Neural-network predictions (not simulated directly):

When lead titanate (100) (P4mm) contacted by titanium trialuminide (101) (I4/mmm) is calculated with ML-r2SCAN+rVV10 with HSE06 band edges (remark: this method failed a lab check), the n-SBH is 0.3 eV.
We ran ML-r2SCAN+rVV10 with HSE06 band edges on sodium fluoride (100) (Fm-3m) contacted by aluminum(100) (Fm-3m), coincidence cell 2 (remark: this method failed a lab check) and found that its n-SBH is 3.1 eV.
We ran ML-r2SCAN+rVV10 with HSE06 band edges on strontium stannate (010) (Pnma) contacted by TiAlN₂(001) (P4/mmm) [rock salt (100)] (remark: this method failed a lab check) and found that its n-SBH is -0.3 eV.
When Sr₂ZnN₂(001) (I4/mmm) contacted by CoPt(001) (P4/mmm), coincidence cell 3 is calculated with ML-r2SCAN+rVV10 with HSE06 band edges (remark: this method failed a lab check), the n-SBH is 1.1 eV.